According to ML-HSE, TlLiGdF5 in P21/c has a predicted E_gap of 5.97 eV. At the ML-r2SCAN+rVV10 with HSE06 band edges level, a trirutile Bi2MgO6(100)/rhombohedral NaYS2(0001) stack shows a valence band discontinuity ΔEv (positive if higher in Bi2MgO6) of -1.55 eV.